Estimates from a network trained on simulations for real and hypothetical materials (not calculations)

Formula  Symmetry  Case  Theory  Remark  Result
SrBe3TiN4  I41/a  substitutional Al on the Sr site (Al_Sr)  ML-r2SCAN with HSE06 band edges  further charges may be stable  (1+/0) charge transition level above the VBM 2.7 eV
Pt2Au4Ge  I4/mmm  -  ML-r2SCAN  -  electron-phonon resistivity at 300 K 8 μΩ cm